Estimates for ideal, clean interfaces

When α-SrTa2O6(100) covered by orthorhombic LaGaO3(001) is calculated with estimated r2SCAN+rVV10, the interface separation energy is 2.56 J m⁻².
We ran estimated r2SCAN+rVV10 on cubic TiN(100) covered by tetragonal MoB(001) and found that its interface separation energy is 3.51 J m⁻².
We ran estimated r2SCAN+rVV10 on P-6m2 TaN(10-11) on Cmcm CsCuO(110) (remark: this method failed a lab check: work of separation) and found that its interface separation energy is 0.46 J m⁻².
When F-43m CdSe(100) on Fm-3m Li2O(111) is calculated with estimated r2SCAN+rVV10, the interface separation energy is 0.46 J m⁻².
We ran estimated r2SCAN+rVV10 on orthorhombic PtO2(010) covered by cubic perovskite RbCaF3(110) and found that its interface separation energy is 1.34 J m⁻².
When P4/mmm NbIr(110) on Cmcm YGe3(021) is calculated with estimated r2SCAN+rVV10, the interface separation energy is 3.6 J m⁻².
When Td-TaIrTe4(001) covered by TiSi2(010) [Cmcm] is calculated with estimated r2SCAN+rVV10, the interface separation energy is 1.17 J m⁻².
We ran estimated r2SCAN+rVV10 on hexagonal Nb4AlC3(0001) covered by orthorhombic Ni2Si(100) and found that its interface separation energy is 4.43 J m⁻².
We ran estimated r2SCAN+rVV10 on cubic CdS(110) covered by cubic Rb2O(110) and found that its interface separation energy is 0.94 J m⁻².
We ran estimated r2SCAN+rVV10 on P63/mmc Zr(10-11) on Pm-3m CsCl(110) (remark: this method failed a lab check: work of separation) and found that its interface separation energy is 0.83 J m⁻².
When orthorhombic CoAsS(120) covered by orthorhombic IrSi(010) is calculated with estimated r2SCAN+rVV10 (remark: this method failed a lab check: work of separation), the interface separation energy is 2 J m⁻².
When Bi(0001) on YVO4(110) (zircon structure) is calculated with estimated r2SCAN+rVV10 (remark: this method failed a lab check: a work of adhesion's change between two substrates), the work of interfacial separation per unit area is 0.29 J m⁻².